Predictions of a model fitted to DFT for real and hypothetical materials (not first-principles results).

## MgMn7S8 in P321, manganese–sulfur anti-site defect pair, charge: 0
ML-r²SCAN+rVV10 results
swap energy ΔE_swap for two nearby atoms: 7.31 eV